According to ML-r²SCAN+rVV10, the Be(0001)–PbWO4(001) interface (remark: this method failed a lab check) has a work of separation W_sep of 0.6 J/m².

At the ML-r²SCAN+rVV10 level, the Zn(0001)–LaScO3(100) interface (remark: this method failed a lab check) shows a work of separation W_sep of 0.9 J/m².

At the ML-r²SCAN+rVV10 level, the Li(110)–anatase-structured TiO2(101) interface (remark: this method failed a lab check) shows a work of separation W_sep of 1.8 J/m².

According to ML-r²SCAN+rVV10, the Re(0001)–B-terminated ScB2(0001) interface (remark: this method failed a lab check) has a work of separation W_sep of 6.0 J/m².

At the ML-r²SCAN+rVV10 level, the Al3Sc(111)–HfC(110) interface (remark: this method failed a lab check) shows a work of separation W_sep of 3.9 J/m².

According to ML-r²SCAN+rVV10, the Tl(0001)–NaTaO3(120) interface (remark: this method failed a lab check) has a work of separation W_sep of 0.3 J/m².

At the ML-r²SCAN+rVV10 level, the Pb(001)–ε-TaN-structured TaN(10−11) interface (remark: this method failed a lab check) shows a work of separation W_sep of 1.4 J/m².

At the ML-r²SCAN+rVV10 level, K(110) on Ga2O3(11−20) (corundum structure) (remark: this method failed a lab check) shows a work of separation W_sep of 1.1 J/m².